# Approximate values from a learned model for real and hypothetical materials (not calculations)

Formula; Symmetry; Theory; Remark; Result
InP–In₀.₅Al₀.₅P₀.₅Sb₀.₅ heterointerface grown on GaSb(001); -; ML-HSE06 + SOC; this method failed a lab check; hole barrier from the first layer into the second -0.29 eV
a-Ba₂₂.₇Si₁₀.₃Ta₆.₈O₆₀.₂; -; ML-r²SCAN+rVV10; a learned potential made the glass; formation energy -3.22 eV/atom
Hf3Rh on amorphous ZrO2; -; ML-r²SCAN; "a learned potential made the glass; this method failed a lab check"; effective work function 3.67 eV
Hf₄Sc₇Ag₂Bi₃Te₃; R3m, #160; ML-r²SCAN; -; shear modulus 42.7 GPa